Predictions of a model fitted to DFT for possibly hypothetical materials (not simulated directly):

[ML-r2SCAN+rVV10 with HSE06 band edges] PdBi2 contact to 1L-ZrS2 (remark: this method failed a lab check): φBn = 0.28 eV
[ML-r2SCAN+rVV10] P4/mbm RbAlF4(001) on Pca21 ZrO2(100) (remark: this method failed a lab check): work of interfacial separation = 0.20 J/m^2